Approximate values from a learned model (not first-principles results)

compound & symmetry & system & theory & E$_{mig}$ [eV] \\
\hline
AlFe$_{4}$Ge & C2/m & Al$_{\mathrm{i}}$ migration, path: the easiest & ML-r2SCAN on a learned potential's paths & 0.42 \\
Ba$_{2}$O$_{3}$Pd & Immm & barium vacancy migration, ion charge: 2, path: the easiest & ML-r2SCAN on a learned potential's paths & 1.38 \\